MoSi₂/O-terminated diamond(001) Schottky contact by ML-r2SCAN with HSE06 band edges (remark: this method failed a lab check) -> n-type SBH 3.15 eV
Mo₃SiW [Cmcm, No. 63], Si/Mo site exchange, charge: 0 by ML-r2SCAN meta-GGA -> antisite pair formation energy (nearby sites) 2.51 eV